Estimates, from a fitted model

compound | ML-estimated elastic constant C33 [GPa]
Ca3Ti2TlCoO10: 244
Cr$_{5}$SnB$_{2}$: 312
P6/mmm V0.85Co0.15B2: 449
IrB$_{2}$: 684
Ni$_{6}$In$_{2}$Cr$_{3}$: 232
Ta$_{0.9}$Zr$_{0.1}$Si$_{2}$: 459
Na$_{6}$Mg$_{3}$N$_{4}$: 94
TiSi$_{0.1182}$B$_{1.8518}$: 446
Mn2Mo: 286
Rb$_{5}$Ti$_{2}$NiBr$_{15}$: 29.0
GaCO3: 150
Tl$_{3}$AsTe$_{3}$: 29.6
HgRh: 219
P5SiAl2: 149
KLiS0.85Se0.15O4: 66
Pr$_{0.7}$Mn$_{0.3}$: 61